Estimates only: a machine-learned model predicted what each named method would give, and no value below is a calculation or measurement. Some random noise has been added.

Within the ML-DFT-r2SCAN approximation, the segregation energy (energy change on moving the dopant from inside the semiconductor to its most stable interface site) for the zirconium interstitial at the interface of HfRh$_{3}$ on Si(111) (remark: an idealized interface) takes the value -3.3 eV.
Method: ML-DFT-HSE06; property: E$_{bind}$ (neutral pair from neutral constituents, positive = bound); structure: the Ru$_{Si}$-Sr$_{Si}$ associate in zinc-blende SiGe (modeled as an ordered alloy); value: 0.72 eV.
The table lists the ML-DFT-r2SCAN relaxed work of separation (cost per unit area of detaching the film, with the impurity on the more favourable face) for the Co(0001)-on-LiF(001) interface carrying nitrogen at an areal density of 12.7 nm^-2 (remark: not checked against measurements) as about 0.14 J m-2.
Going by ML-DFT-r2SCAN, the relaxed work of separation (cost per unit area of detaching the film, with the impurity on the more favourable face) for Tl(0001) in contact with TaSi$_{2}$(10$\bar{1}$1) across an interface containing 6.8 atoms of silicon per square nanometre (remark: not checked against measurements) should be 0.9 J m-2.
In the case of interstitial platinum where alpha-FeSi$_{2}$ (tetragonal) meets SiGe(001) (remark: an idealized interface), the segregation energy (energy change on moving the dopant from inside the semiconductor to its most stable interface site) from ML-DFT-r2SCAN is -2.3 eV.
If ML-DFT-HSE06 is used for Co on Zr's site next to interstitial Zr in monoclinic ZrO2 (P21/c), the resulting binding energy of the complex (energy released on pairing) for neutral pair from neutral constituents is 8.06 eV.
For the Eb for neutral defects (positive = bound) for Au_Zr–Crᵢ in monoclinic ZrO₂ (P2₁/c), the ML-DFT-HSE06 value is 5.61 eV.
Density functional theory with ML-DFT-r2SCAN puts the solute segregation energy (energy with the dopant at its preferred interface site less that with it in the semiconductor) for magnesium occupying one Ge site where YSi meets Ge(110) (remark: an idealized interface) at -1.1 eV.
At the ML-DFT-HSE06 level, the trap binding energy (last interstitial only, all species neutral, positive if trapped) for an interstitial platinum atom trapped by a vacancy whose nearest neighbours include two In in diamond cubic Si (Fd-3m) is 2.9 eV.
Turning to a nearest-neighbor H(i)–La(Si) pair in Si (silicon), the ML-DFT-HSE06 binding energy (positive if they attract) (between neutral defects) amounts to 2.57 eV.
In the ML-DFT-HSE06 description of a complex of one vacancy and three C and one Ga on adjoining lattice sites in silicon, the total binding energy (fully separated minus clustered, neutral charge states throughout) is 2.8 eV.
